These calculated values have been blurred a little, so none is exact

Compound; System; Functional; Remark; Association energy for N_O(+4) + F_i(-1) → N_O–F_i(+3) [eV]
monoclinic HfO2; N_O substitution paired with interstitial fluorine; approximate HSE06; "N_O–F_i(+3) can rearrange into a lower defect; the host may rearrange around N_O–F_i(+3); N_O–F_i can rearrange into a lower defect; F_i can rearrange into a lower defect"; 2.24